Values estimated by a neural network for real and hypothetical materials:

When dysprosium iridium oxide (DyIrO₂) in Immm is calculated with ML-r2SCAN (remark: 4f levels left out), the estimated VBM–CBM gap is 0.00 eV.
When zirconium iridium antimonide (ZrIrSb) in F-43m is calculated with ML-optB86b-vdW, the estimated VBM–CBM gap is 1.23 eV.